compound & symmetry & method & resistivity at 300 K [μΩ cm] \\
\hline
PdBiS & P63/mmc, No. 194 & ML-r2SCAN & 51 \\
Lu5Si3C & I4/mmm & ML-PBEsol & 122 \\
Ti6Mn17Sn2Ge & P1, No. 1 & ML-PBEsol & 241 \\
MnFeIrGa & F-43m, No. 216 & ML-r2SCAN & 51 \\
Zn2CuNiPd9 & C2/c, No. 15 & ML-r2SCAN & 14.4 \\
BaGa2In3 & P6/mmm, No. 191 & ML-r2SCAN & 33.2 \\
La3NbCu2Rh & P3m1, No. 156 & ML-r2SCAN & 112 \\
ScTi2Ru & Immm, No. 71 & ML-r2SCAN & 26.8 \\
Ga2Ge7 & Pmma, No. 51 & ML-r2SCAN & 35.7 \\
ScBeSi4 & Cmmm, No. 65 & ML-r2SCAN & 16.8 \\
Nb4Mo2P3N3 & P-6m2, No. 187 & ML-PBEsol + SOC & 32.1 \\
LuNi4Sn & F-43m & ML-PBEsol + SOC & 52 \\
TiVMoGa & F-43m, No. 216 & ML-PBEsol & 56 \\
Ba3Pt2Zn2 & Immm, No. 71 & ML-r2SCAN & 53 \\
SrMn2B3C3 & P3m1 & ML-r2SCAN & 62 \\
SnZn & Pm-3m, No. 221 & ML-PBEsol & 10.8 \\